Approximate values: calculated results with some random noise added.

Within approximate DFT-HSE06, the association energy (positive = bound) for E_F at midgap for P_{N}–Ga_{i} in wurtzite gallium(III) nitride (P63mc) comes to 0.87 eV.
If you need the energy of segregation from the germanium interior to the interface for substitutional Zn on Ge or Si sites at the Ge/Si0.25Ge0.75(001) interface (1.59·10¹⁴ at./cm²) (remark: the alloy is an ordered stand-in), approximate DFT-HSE06 gives 0.08 eV.
Q: What is the approximate DFT-r2SCAN Arrhenius activation energy for diffusion for V_{Co}-mediated Mn_{Co} diffusion in hcp cobalt metal? A: 2.8 eV.
The lowest total energy found for defects 3.87 Å apart minus that of the nearest pair in the -2 charge state that approximate DFT-r2SCAN assigns to a vacancy of O next to a vacancy of Ti in anatase TiO2 (I41/amd) is about 0.89 eV.
Note that the approximate DFT-r2SCAN lowest total energy found for defects 4.31 Å apart minus that of the nearest pair in the +2 charge state for Ga_{In}–V_{O} in bixbyite indium sesquioxide is about 0.54 eV.
Going by approximate DFT-r2SCAN, the dopant–vacancy binding energy (positive for a bound pair) for V_{Au}-mediated Pt_{Au} diffusion in fcc gold should be 0.0 eV.
